# Machine-learning estimates for materials that may not exist (not calculations)

tetragonal TiAl(101) on rhombohedral RbTbSe2(0001) by ML-r2SCAN+rVV10 → shortest distance across 3.65 Å
orthorhombic ThS2(001) on cubic Li3Sb(110), fit 3 by ML-r2SCAN+rVV10 → shortest distance across 2.37 Å
cubic Si(111) on orthorhombic Bi2TeO6(010) by ML-r2SCAN+rVV10 → shortest distance across 1.66 Å
orthorhombic BaSi2O5(100) on orthorhombic LaAsTe(001) by ML-r2SCAN+rVV10 → shortest distance across 2.48 Å